ML estimates for possibly hypothetical materials (not calculations).

With ML-r2SCAN with HSE06 band edges, we obtain for Au3Cu on diamond(001) (remark: this method failed a lab check) a ΦBn of 4.4 eV.
Calculations on GaP (100) with a LaPd3 overlayer with ML-r2SCAN with HSE06 band edges (remark: this method failed a lab check) yield a ΦBn of 1.2 eV.
With ML-r2SCAN with HSE06 band edges, we obtain for β-Ga2O3 (-201) with a La2Sb overlayer (remark: this method failed a lab check) a ΦBn of -0.3 eV.
With ML-r2SCAN with HSE06 band edges, we obtain for H-terminated diamond (100) with a Pb overlayer (remark: this method failed a lab check) a ΦBn of 4.9 eV.
Calculations on Ge (111) with an YSn3 overlayer with ML-r2SCAN with HSE06 band edges (remark: this method failed a lab check) yield a ΦBn of 0.4 eV.
With ML-r2SCAN with HSE06 band edges, we obtain for AlAs (001) with a V2Ga5 overlayer (remark: this method failed a lab check) a ΦBn of 0.9 eV.
Calculations on IrO2 on Si(110) with ML-r2SCAN with HSE06 band edges (remark: this method failed a lab check) yield a ΦBn of 0.5 eV.
Calculations on Nb5Si3 on AlGaAs2(001) with ML-r2SCAN with HSE06 band edges (remark: this method failed a lab check) yield a ΦBn of 0.9 eV.
Calculations on SiGe (110) with a ScNi2 overlayer with ML-r2SCAN with HSE06 band edges (remark: this method failed a lab check) yield a ΦBn of 0.5 eV.
With ML-r2SCAN with HSE06 band edges, we obtain for 3C-SiC (100) with a Tl overlayer (remark: this method failed a lab check) a ΦBn of 0.5 eV.
With ML-r2SCAN with HSE06 band edges, we obtain for Ti3Rh5 on InAs(001) (remark: this method failed a lab check) a ΦBn of -0.3 eV.
With ML-r2SCAN with HSE06 band edges, we obtain for c-BN (001) with a Nb3Au overlayer (remark: this method failed a lab check) a ΦBn of 3.5 eV.
With ML-r2SCAN with HSE06 band edges, we obtain for Zr5Pb3 on ZnO(000-1) (remark: this method failed a lab check) a ΦBn of 0.0 eV.
With ML-r2SCAN with HSE06 band edges, we obtain for Ga2AsP (001) with a ZrRu2 overlayer (remark: this method failed a lab check) a ΦBn of 0.9 eV.
With ML-r2SCAN with HSE06 band edges, we obtain for Si (110) with a TiNi overlayer, with Er segregated at the interface (remark: this method failed a lab check; 4f levels left out) a ΦBn of 0.3 eV.
With ML-r2SCAN with HSE06 band edges, we obtain for diamond (111) with a HfMo2 overlayer (remark: this method failed a lab check) a ΦBn of 4.2 eV.